Surrogate-model predictions

According to ML-HSE06, Nb(Hf)–Li(i) in m-hafnium oxide (remark: shallow levels aren't counted) has a (+/2+) level's depth below the conduction band minimum of 2.21 eV. According to estimated HSE06, Ga on Si's site next to Ti on C's site in 4H-SiC (P63mc) has a pair binding energy (positive if bound) for EF at the CBM of 0.05 eV.